- interface of NaTaO₃ with LaₓBi₁₋ₓAlO₃ (x = 0.5) on GdScO₃(001): an ML model of a dielectric-dependent hybrid with spin–orbit coupling (remark: this method failed a lab check) CBM of La₀.₅Bi₀.₅AlO₃ relative to NaTaO₃ 0.3 eV
- ISb [C2/m], (100) facet: ML-r2SCAN+rVV10 specific surface energy 0.1 J/m²
- N₃SiTi₄ [R-3m], neutral vacancy on the Si sublattice, Si-rich: ML-r2SCAN meta-GGA energy of formation 0.9 eV
- amorphous Co49Zr27Ca24: ML-r2SCAN meta-GGA (remark: a learned potential made the glass) energy of formation ΔEf 0.1 eV/atom
- Si9O17 [P31]: ML-HSE06 hybrid DFT predicted bandgap energy 4.8 eV
- a-Te-Sb-In-Ge (21 at.% Sb, 20 at.% In and 14 at.% Ge, balance Te): ML-r2SCAN+rVV10 (remark: a learned potential made the glass) energy of formation ΔEf -0.1 eV/atom
- BiHf₂LuPt₃Sn₂ [P-4m2], (100) facet: ML-r2SCAN meta-GGA specific surface energy 1.6 J/m²
- Mg2Si5SnGeAs6 [I-4]: ML-r2SCANh total (electronic + ionic) dielectric constant 12